Machine-learning estimates for real and hypothetical materials (not calculations)

Ga5InN4 [#8] by ML-r²SCANh => formation energy -0.37 eV per atom
K2Rb2Na2Pd3C6 [P21/m] by ML-r2SCAN => mean lattice thermal conductivity with one isotope of each element at 300 K by the Boltzmann equation in r2SCAN 2.50 W/(m K)
HfSnB2O6 [#2], Sn_{B}, in the growth limit that most favours this defect by ML-r²SCAN with HSE06 band edges (remark: further charges may be stable) => formation energy with Fermi level in mid gap 1.91 eV
SnBeAg2Se4 [#82], O_{Se} by ML-DD-RSH-CAM (remark: further charges may be stable) => transition level above valence band (0/-1) 1.43 eV
CaGeN2 [#33], Ca_{Ge} by ML-HSE06 (remark: further charges may be stable) => transition level above valence band (0/-1) 1.12 eV
a-Zr–B–Hf–O–N (18.3 at.% Zr, 12.6 at.% B, 7.3 at.% Hf, 45.1 at.% O and 16.7 at.% N) by ML-r²SCAN with HSE06's shift (remark: a learned potential made the glass; this method failed a lab check) => predicted Tauc gap 3.77 eV
ZnSr2S3 [#164] by ML-r²SCAN and r²SCAN+rVV10 => static dielectric constant 15.5
Pm-3n Mo3Ga(111) on F-43m AlAs(110) by ML-r²SCAN+rVV10 with HSE06 band edges (remark: this method failed a lab check) => electron barrier 0.84 eV
GaTlSi2Te5Se [#5], temperature: 300 by ML-r2SCAN => mean lattice thermal conductivity with one isotope of each element at 300 K by the Boltzmann equation in r2SCAN 0.35 W/(m K)
Pd5Fe8Ga2Y [#62] by ML-r2SCAN => formation energy -0.24 eV per atom
Ge/AlAs0.75P0.1875Sb0.0625 on Ge(110) by ML-HSE06+SOC (remark: this method failed a lab check) => electron barrier from the first layer into the second -0.09 eV
TcSc14CaO24 [#1] by ML-r2SCAN => bulk modulus 175 GPa
Ba in Ta at 600 K by ML-r2SCAN => free energy of segregation to grain boundaries -1.69 eV
V2ScAgO7 [#1] by ML-HSE06 with spin-orbit coupling where it matters, over all directions => mean electron effective mass 2.71 electron masses
Sr2ZrO4 [P4/mmm], Pt on Sr's site by ML-DD-RSH-CAM (remark: further charges may be stable) => transition level above valence band (0/-1) 4.43 eV
LiTl(110)/TiSi(110) by ML-r²SCAN+rVV10 (remark: this method failed a lab check) => work of separation 1.56 J/m²